Within ML-r2SCAN with HSE06 band edges, a ruthenium-on-vanadium substitution (Ru(V)) in bismuth vanadate (No. 88) (in the growth environment that most promotes this defect) (remark: further charges may be stable) is found to have a formation energy ΔE_f with the Fermi level at the center of the bandgap of 0.73 eV.
Sn on In's site in InAlP2 (P-4m2) (in the growth that favours it most) was studied in ML-r2SCAN with HSE06 band edges (remark: further charges may be stable), where its formation energy ΔE_f with the Fermi level at the center of the bandgap equals 0.10 eV.
Within ML-r2SCAN with HSE06 band edges, a bromine vacancy (VBr) in BrFeWO₄ (No. 33) (in the growth environment that most promotes this defect) (remark: further charges may be stable) is found to have a formation energy ΔE_f with the Fermi level at the center of the bandgap of 0.44 eV.
Within an ML model of the study of a defect (r2SCAN+rVV10, against HSE06's band edges), C on O's site in Cs2PbO2 (P-1) (remark: further charges may be stable) is found to have an E_f(defect) at E_F = (E_V + E_C)/2 for the most favorable chemical potentials of 5.61 eV.
Within ML-r2SCAN with HSE06 band edges, hydrogen in an interstitial position (Hᵢ) in yttrium tantalate (No. 15) (in the growth environment that most promotes this defect) (remark: further charges may be stable) is found to have a formation energy ΔE_f with the Fermi level at the center of the bandgap of 0.98 eV.
Within ML-r2SCAN with HSE06 band edges, a fluorine vacancy (VF) in Ca₃ZnCdPF₇ (No. 2) (in the growth environment that most promotes this defect) (remark: further charges may be stable) is found to have a formation energy ΔE_f with the Fermi level at the center of the bandgap of 1.07 eV.
Br on O's site in TbBi2O4Br (P4/mmm) (in the growth that favours it most) was studied in ML-r2SCAN with HSE06 band edges (remark: further charges may be stable), where its formation energy ΔE_f with the Fermi level at the center of the bandgap equals 2.09 eV.
Within ML-r2SCAN with HSE06 band edges, a vanadium-on-niobium substitution in Ba₆SnNb₄O₁₈ (No. 166) (in the growth environment that most promotes this defect) (remark: further charges may be stable) is found to have a formation energy ΔE_f with the Fermi level at the center of the bandgap of 0.25 eV.
An oxygen vacancy (VO) in cesium niobate (No. 14) (in the growth environment that most promotes this defect) was studied in ML-r2SCAN with HSE06 band edges (remark: further charges may be stable), where its formation energy ΔE_f with the Fermi level at the center of the bandgap equals -0.83 eV.
A copper-on-cadmium substitution (CuCd) in ordered Hg₀.₅Cd₀.₅Te (No. 115) (in the growth environment that most promotes this defect) was studied in ML-r2SCAN+rVV10 with HSE06 band edges (remark: further charges may be stable), where its formation energy ΔE_f with the Fermi level at the center of the bandgap equals 0.35 eV.
Within an ML model of the study of a defect (r2SCAN, against HSE06's band edges, with one trapped carrier's self-interaction removed), interstitial H in NbAgSb2P2O13 (P-1) (remark: further charges may be stable) is found to have an E_f(defect) at E_F = (E_V + E_C)/2 for the most favorable chemical potentials of 0.40 eV.
Within ML-r2SCAN with HSE06 band edges, a fluorine-on-tellurium substitution (FTe) in CoPTe (No. 198) (in the growth environment that most promotes this defect) (remark: further charges may be stable) is found to have a formation energy ΔE_f with the Fermi level at the center of the bandgap of 2.38 eV.